Neural-network predictions for possibly hypothetical materials (not first-principles results).

compound  space group  method  G [GPa]
Mn₂AlTe  #129  ML-r2SCAN  15